Surrogate-model predictions

Calculations on PaAs2(001) grown on Nd2O2Se(0001) with ML-predicted r2SCAN+rVV10 (remark: this method failed a lab check: work of separation) yield a work of separation of 1.02 J m⁻².